Estimated by a model fitted to DFT

| compound | space group | system | theory | remark | result |
|---|---|---|---|---|---|
| sapphire (Al₂O₃) | - | pair made of an O monovacancy and B on the Al site | ML-estimated HSE06 hybrid DFT | - | binding energy (positive if they attract) (B_Al(0) + v_O(+2) → B_Al–v_O(+2)) 1.42 eV |
| Si | - | pair made of the Mn interstitial and Te on a lattice site | ML-HSE06 hybrid DFT | - | binding energy (positive if they attract) (Fermi level at mid-gap) 0.36 eV |
| 4H-SiC | P63mc | Se on Si's site next to a vacancy of Si | ML-estimated HSE06 hybrid DFT | shallow levels aren't counted | transition level above valence band (0/-1) 2.07 eV |
| HfO2 | Pca21 | interstitial H next to interstitial Ni | ML-HSE06 hybrid DFT | - | binding energy (positive if they attract) (H_i(-1) + Ni_i(0) → H_i–Ni_i(-1)) 0.47 eV |
| cubic In₂O₃ | - | pair made of P on the O site and Ba on the In site | ML-predicted HSE06 hybrid DFT | - | binding energy (positive if they attract) (Ba_In(-1) + P_O(+3) → Ba_In–P_O(+2)) 1.91 eV |
| fluorite-type CaF₂ | Fm3̄m | Zrᵢ diffusion, q = +4 | ML-estimated r2SCAN meta-GGA | - | migration barrier 2.99 eV |
| c-BN | - | pair made of interstitial B and Ag on the B site | ML-HSE06 hybrid DFT | shallow levels aren't counted | transition level above valence band (+1/0) 0.91 eV |
| alpha-quartz SiO2 | P3221 | Zn on Si's site next to interstitial F | ML-HSE06 hybrid DFT | shallow levels aren't counted | transition level below conduction band (+1/0) 7.1 eV |